YGe (010)/ZrGeTe4 (010) by ML-r²SCAN+rVV10 with HSE06 band edges (remark: this method failed a lab check) → Schottky barrier height for electrons 0.3 eV
Hf7O16Te (No. 1), (111)-oriented surface by ML-DFT-r2SCAN → IP 6.5 eV
barium strontium titanium oxide BaSr2Ti2O7 (No. 139) by ML-DFT-HSE06 → estimated bandgap energy 3.4 eV
yttrium tantalum carbide YTaC2 (No. 62), (010)-oriented surface by ML-DFT-r2SCAN → WF 3.5 eV
Ba-Ag-Bi compound BaAg2Bi2 (No. 129), (001)-oriented surface by ML-DFT-r2SCAN → surface energy 0.5 J/m²
dibismuth trisulfate (No. 14) by ML-DFT-HSE06 → estimated bandgap energy 5.8 eV
Re (0001)/monolayer h-BN junction by ML-r²SCAN+rVV10 → unrelaxed separation energy per unit area 0.9 J/m²
cesium potassium nickel arsenide Cs2K3NiAs2 (No. 187) by ML-DFT-HSE06 → estimated bandgap energy 0.5 eV
Ru-Zn compound RuZn (No. 221), (110)-oriented surface by ML-RPBE → RPBE adsorption energy of CO -1.9 eV
Sr-In-Au compound Sr3In3Au2 (No. 63) by ML-DFT-r2SCAN → free-carrier plasma frequency 3.1 eV
Ag (111) in contact with WSi-terminated W5Si3-type W5Si3 (110) by ML-r²SCAN+rVV10 (remark: this method failed a lab check) → work of separation (WoS) 2.7 J/m²
GaAgPdAu (I4/mmm) by ML-DFT-r2SCAN → free-carrier plasma frequency 7.3 eV
PtSb (10-10)/hexagonal BN (0001) by ML-r²SCAN+rVV10 with HSE06 band edges (remark: this method failed a lab check) → Schottky barrier height for electrons 3.3 eV
ordered K1.2Rb0.8CdTe1.2Se0.8 (No. 9) by ML-r²SCAN+rVV10 → hole effective mass 1.9 mₑ
Pb (110)/monolayer SnSe junction by ML-r²SCAN+rVV10 → unrelaxed separation energy per unit area 0.5 J/m²
glassy 49.2TiO2-29.3HfO2-16.8ZrO2-4.7Nb2O5 (mol%) by ML-r²SCAN+rVV10 (remark: a learned potential made the glass) → density ρ 5.9 g/cc
junction between Ge0.78125Si0.21875 and Ge0.4375Si0.5625 grown on Ge(001) by ML-HSE06 + SOC (remark: this method failed a lab check) → conduction band offset E_c(Si0.5625Ge0.4375) − E_c(Si0.21875Ge0.78125) -0.4 eV
VB2 (10-11)/SrZn2As2 (0001) by ML-r²SCAN+rVV10 with HSE06 band edges (remark: this method failed a lab check) → Schottky barrier height for electrons 0.5 eV
lanthanum zirconium nitride LaZr13N12 (No. 63), neutral vacancy on the N sublattice, nitrogen chemical potential at its upper limit by ML-DFT-r2SCAN → energy of formation 3.1 eV
TaC (100)/monolayer PtTe2 junction by ML-r²SCAN+rVV10 → unrelaxed separation energy per unit area 1.0 J/m²
AsOS2Y3 (No. 12) by ML-DFT-HSE06 → high-frequency relative permittivity 6.6
Ca5H2O8Ti2 (No. 14) by ML-DFT-r2SCAN → formation energy -2.9 eV/atom
yttrium platinum oxide Y2Pt2O7 (No. 227), neutral vacancy on the O sublattice, oxygen chemical potential at its upper limit by ML-DFT-r2SCAN → energy of formation 3.2 eV
calcium manganese oxide CaMn2O3 (No. 71), (011)-oriented surface by ML-DFT-r2SCAN → surface energy 1.1 J/m²